Read every value below as a machine-learned estimate of what the stated method would give, not as a calculation or measurement. Some random noise has been added.

Question: For an interface holding S impurities at 7.3e14 cm⁻² between TiN(001) and NiSi2(110) (remark: this method has passed no lab check, and failed one on pairs that react), what is the relaxed separation energy per unit area in estimated r2SCAN+rVV10? Answer: about 1.50 J m-2.
The estimated HSE association energy (neutral defects, positive if bound) for the Hf_N-Mn_N complex in sinoite (Si2N2O) is about 1.4 eV.
Estimated HSE | a gold–hafnium defect pair (AuC–HfC) in cubic diamond (carbon) | binding energy of the complex (neutral defects, > 0 is attractive) | 1.1 eV
Note that the estimated r²SCAN interfacial segregation energy (energy at the preferred interface site, taking the semiconductor interior as zero) for Ge on a host lattice site at the plane of contact between Pt2Si and Si(111) (remark: an idealized interface) is 0.0 eV.
Estimated r²SCAN | Mg(0001)/Ti-terminated Ti2GaC(0001) with C at an areal density of 14.1 nm^-2 between film and substrate (remark: not checked against measurements) | work of separation after relaxation | about 2.0 J m-2
With estimated r2SCAN+rVV10, the relaxed work of separation for an interface holding O at a coverage of 0.88 ML between Sn(100) and RuSi(110) (remark: this method has passed no lab check, and failed one on pairs that react) is 0.57 J m-2.
